# Predictions of a model fitted to DFT for real and hypothetical materials (not first-principles results)

Within ML-DFT-r2SCAN, YPt₂ deposited on Si(110), with interfacial Te is found to have an interface energy E_int of 0.18 J m-2.

Within ML-DFT-r2SCAN, Zr₃Si₂ deposited on GaN(0001) is found to have an interface energy E_int of 0.04 J m-2.

Ca₂N deposited on diamond(110) was studied in ML-DFT-r2SCAN, where its interface energy E_int equals 3.82 J m-2.

Within ML-DFT-r2SCAN, NbPd₃ deposited on Si(110) is found to have an interface energy E_int of -0.12 J m-2.

Within ML-DFT-r2SCAN, Ni₃Sb deposited on CdSe(0001) is found to have an interface energy E_int of 0.59 J m-2.

Within ML-DFT-r2SCAN, NbSi₂ deposited on β-Ga₂O₃(2̄01) is found to have an interface energy E_int of 0.22 J m-2.

AuSn deposited on Ge(110) was studied in ML-DFT-r2SCAN, where its interface energy E_int equals 0.63 J m-2.

Within ML-DFT-r2SCAN, Ba deposited on β-Ga₂O₃(001) is found to have an interface energy E_int of -3.71 J m-2.

TiAl deposited on Ga₂AsSb(110) was studied in ML-DFT-r2SCAN, where its interface energy E_int equals 0.52 J m-2.

Within ML-DFT-r2SCAN, Ni₂In deposited on c-BN(001) is found to have an interface energy E_int of 4.21 J m-2.

TiGe₂ deposited on α-Ga₂O₃(112̄0) was studied in ML-DFT-r2SCAN, where its interface energy E_int equals -2.10 J m-2.

Within ML-DFT-r2SCAN, Zr3In on Si(111), with segregated Ti is found to have an interface energy E_int of -0.48 J m-2.

TiNi deposited on InAlAs₂(001) was studied in ML-DFT-r2SCAN, where its interface energy E_int equals 0.25 J m-2.

NbN on Si(001) was studied in ML-DFT-r2SCAN, where its interface energy E_int equals 0.56 J m-2.

Ni3Sb on InP(001) was studied in ML-DFT-r2SCAN, where its interface energy E_int equals 0.38 J m-2.

Within ML-DFT-r2SCAN, Hf2Cu on Si(111), with segregated B is found to have an interface energy E_int of -0.09 J m-2.

Within ML-DFT-r2SCAN, ZrMo2 on O-terminated diamond(111) is found to have an interface energy E_int of -4.92 J m-2.

Ti₂Pd deposited on InGaP₂(001) was studied in ML-DFT-r2SCAN, where its interface energy E_int equals -0.43 J m-2.

Within ML-DFT-r2SCAN, Hf₂Ga deposited on BAs(001) is found to have an interface energy E_int of 0.53 J m-2.

Within ML-DFT-r2SCAN, BeAu deposited on CdZnTe₂(110) is found to have an interface energy E_int of 0.76 J m-2.

Within ML-DFT-r2SCAN, Nb₃Ir deposited on CdTe(001) is found to have an interface energy E_int of 1.08 J m-2.

WGe₂ deposited on AlGaAs₂(110) was studied in ML-DFT-r2SCAN, where its interface energy E_int equals 1.29 J m-2.

MoN deposited on O-terminated diamond(110) was studied in ML-DFT-r2SCAN, where its interface energy E_int equals -4.27 J m-2.

Within ML-DFT-r2SCAN, TiB₂ deposited on Ga₂AsSb(110) is found to have an interface energy E_int of 2.13 J m-2.